Calculated results with some random noise added

Calculations on He migration by the interstitial mechanism in LaAlO3 [R-3c] (rhombohedral, charge 0) with approximate r2SCAN yield a long-range migration barrier (in all three dimensions) of 1.17 eV. With approximate r2SCAN, we obtain for vacancy-mediated Ti_B (V_B partner) in charge state -2 in zinc-blende BAs (remark: In r2SCAN, at the lowest form, the triplet lies only +0.22 eV from the closed shell before it relaxes, and it has a path only in the smaller cell) a diffusion barrier (in all three dimensions) of 3.76 eV. With approximate HSE06, we obtain for Al on the Hf sublattice paired with a vacancy on the O sublattice at nearest-neighbour distance in HfZrO4 [Pc] (an ordered alloy) a E(+2/+1) − E_VBM of 0.49 eV. Calculations on the nearest-neighbour configuration of B on the C sublattice and interstitial H in beta-SiC with approximate HSE06 yield a neutral-state association energy of 3.2 eV. With approximate HSE06, we obtain for a complex of In in place of one Si atom and a Te_Si substitution in silicon a transition level above valence band (+1/0) of 1.6 eV. Calculations on La replacing a Hf atom beside La in place of one Hf atom in o-HfO2 [Pca21] with approximate HSE06 yield a binding energy for La_Hf(-1) + La_Hf(-1) → La_Hf–La_Hf(-2) of -0.06 eV. With approximate HSE06, we obtain for In on Ga's site next to a vacancy of Ga in monoclinic Ga2O3 (remark: In_Ga–v_Ga can rearrange into a lower defect; v_Ga can rearrange into a lower defect) a binding energy of the neutral pair of -0.21 eV. With approximate HSE06, we obtain for As on the N site next to Zn substituting for Ga in wurtzite GaN [P63mc] (remark: As_N–Zn_Ga can rearrange into a lower defect) an energy of the +1/0 transition above the valence band top of 0.12 eV. With approximate HSE06, we obtain for a nearest-neighbor pair of a vacancy on the O site and a V_Cu vacancy in cuprite Cu2O a thermodynamic charge transition level (0/-1) from the valence band of 0.08 eV. Calculations on the N_O-N_O complex in hafnon, HfSiO4 with approximate HSE06 yield a fixed-charge binding energy (q = +1) of 2.37 eV. With approximate HSE06, we obtain for Ge occupying one Si site immediately neighbouring a single Hf atom replacing Si in quartz (SiO2) [P3221] a binding energy (positive if they attract) (Fermi level at the conduction band's bottom) of 0.45 eV. Calculations on the first-neighbour pair formed by substitutional W on the In site and the Li_Zn substitutional defect in InGaZnO4 [P2/m] (an ordered alloy) with approximate HSE06 yield a +1/0 charge-state transition energy above the VBM of 2.66 eV. With approximate HSE06, we obtain for Ca on the Zr sublattice in the first coordination shell of the H interstitial in baddeleyite (ZrO2) a transition level above valence band (-1/-3) of 4.23 eV. Calculations on Cl on S's site next to interstitial H in bulk 2H-WS2 with approximate HSE06 yield a complex binding energy with E_F at mid-gap of 0.65 eV. With approximate HSE06, we obtain for an extra, interstitial hydrogen atom paired with a hydrogen atom at an interstitial site in zinc-blende GaP [F-43m] (remark: at or just beyond a band edge in HSE06) a +2/0 charge-state transition energy above the VBM of 0.33 eV. With approximate r2SCAN, we obtain for interstitially diffusing Fe with charge +3 in GeO2 [P3121] (α-quartz, unpaired electrons: 5) an energy barrier for diffusion (excluding formation) (along [0 0 1]) of 0.39 eV. With approximate r2SCAN, we obtain for Co migration by the interstitial mechanism in Al2O3 [C2/m] (θ-phase, charge 0, unpaired electrons: 1) a migration barrier (along [0 1 0]) of 0.09 eV. With approximate HSE06, we obtain for lithium substituting for magnesium next to sodium replacing a magnesium atom in periclase (MgO) a binding energy with pair and constituents neutral of 0.54 eV. With approximate HSE06, we obtain for Be on the Al sublattice immediately neighbouring Be occupying one Al site in zinc-blende AlAs a Fermi-level-dependent binding energy at mid-gap of -0.26 eV. With approximate HSE06, we obtain for the Ag_Zn-Zn_i pair in wurtzite ZnO a pair binding energy (Ag_Zn(-1) + Zn_i(+2) → Ag_Zn–Zn_i(+1)) of 2.42 eV. With approximate HSE06, we obtain for O on the C sublattice adjacent to S occupying one C site in diamond (C) a binding energy associated with O_C(0) + S_C(+2) → O_C–S_C(+2) of 2.3 eV. Calculations on the oxygen vacancy in zircon-type ZrSiO4 with approximate HSE06 yield a transition level above valence band (0/-1) of 5.84 eV. Calculations on the C_Si-C_Si complex in β-Si3N4 with approximate HSE06 yield a binding energy of the complex formed via C_Si(-2) + C_Si(0) → C_Si–C_Si(-2) of 1.64 eV. With approximate HSE06, we obtain for diffusing Br interstitials [+1] in SnO (tetragonal) an energy barrier for diffusion (excluding formation) (within the (0 0 1) plane) of 1.08 eV. Calculations on the As_Te-P_Te complex in zinc-blende CdTe with approximate HSE06 (remark: a lower state of As_Te–P_Te(+1) may be missing) yield a transition level above valence band (+2/+1) of -0.16 eV. With approximate HSE06, we obtain for interstitial O next to interstitial O in germanium a binding energy (positive if they attract) (O_i(0) + O_i(0) → O_i–O_i(0)) of 0.34 eV. Calculations on F on O's site next to F on O's site in orthorhombic Si2N2O with approximate HSE06 yield a thermodynamic charge transition level (+2/0) from the valence band of 3.1 eV. With approximate HSE06, we obtain for the 1NN complex of N occupying one O site with a single O vacancy in cubic Y2O3 [Ia-3] an association energy for N_O(-1) + v_O(-1) → N_O–v_O(-2) of -0.66 eV. With approximate HSE06, we obtain for a nearest-neighbor pair of a vacancy on the oxygen site and aluminum replacing a lanthanum atom in A-La2O3 a pair binding energy for a Fermi level at the conduction band's bottom of 0.21 eV. Calculations on Cu in interstitial configuration in the +2 charge state in TiO2 [P42/mnm] (rutile, unpaired electrons: 1) with approximate r2SCAN yield a migration barrier (along [0 0 1]) of 0.41 eV. With approximate r2SCAN, we obtain for the -2 state of Ge on In moving with a neighbouring V_In in In2O3 [Ia-3] (bixbyite) a migration barrier (in all three dimensions) of 2.57 eV. Calculations on vacancy-mediated Au diffusion in TiSi2 [Fddd] (C54, on Ti's site, paired with a vacancy of Ti) with approximate r2SCAN yield a migration barrier (along [0 1 1]) of 4.36 eV.